Values estimated by a neural network for known or invented materials.

| crystal | symmetry | case | theory | remark | result |
|---|---|---|---|---|---|
| BiNiLu | F-43m | - | ML-HSE06 | - | electronic permittivity 18.6 |
| Ti2NaSbO6 | P4mm | - | ML-r2SCAN | - | shear modulus 37.1 GPa |
| Be18Si5C14 | P-4m2 | 300 K | ML-r2SCAN | - | isotopically pure lattice thermal conductivity 35 W/(m K) |
| β-(AlxIn1−x)2O3 (x = 0.75)/β-AlInxGa1−xO3 (x = 0.25) heterojunction grown on β-Al0.25Ga1.75O3(010) | - | - | an ML model of a dielectric-dependent hybrid + spin-orbit coupling | this method failed a lab check | electron barrier from the first layer into the second -0.18 eV |
| KBi3O10As2 | P1 | - | ML-r2SCAN | - | predicted band gap 3.50 eV |
| AlFeO3 | P2_1/m | (1 0 0)-oriented surface | ML-RPBE | - | adsorption energy of OH by RPBE 1.83 eV |
| NaTaxNb1−xO3 (x = 0.25)/SrxPb1−xTiO3 (x = 0.5) heterojunction grown on LaInO3(001) | - | - | an ML model of a dielectric-dependent hybrid + spin-orbit coupling | this method failed a lab check | electron barrier from the first layer into the second 0.20 eV |
| Zn9Ag2Ba3 | Immm | (1 2 3)-oriented surface | an ML model of the study of adsorption in HSE06+D4 (starting from r²SCAN's structures) | - | adsorption energy of O by HSE06+D4 -1.17 eV |
| indium (In) | I4/mmm | dilute-limit Ge incorporation | ML-r2SCAN | - | heat of solution from its element 0.75 eV |
| RhAs contact to 4H-SiC(0001) | - | - | ML-r2SCAN | - | interface energy 1.05 J/m² |
| Ta3CoMo6 | P21/m | - | ML-r2SCAN | - | plasma frequency 3.94 eV |
| amorphous cobalt-hafnium-silicon (79 at.% Co, 8 at.% Hf and 13 at.% Si) | - | - | ML-r2SCAN | a learned potential made the glass | formation energy -0.08 eV/atom |
| Ru(0001) on KMgF3(110) (cubic perovskite structure) | - | - | ML-r²SCAN+rVV10 | this method failed a lab check | work of separation 0.65 J/m² |
| La3NiO | Pnma | (001) surface | ML-r2SCAN | - | adsorption energy of OOH by r2SCAN 1.24 eV |
| CuLa4LiO8 | P2_1/c | - | ML-r2SCAN | - | mean electron mass 3.3 m_e |
| ZnSiAsSb | R-3 | Si_Zn | ML-HSE06 | further charges may be stable | transition level above valence band (+1/0) 0.49 eV |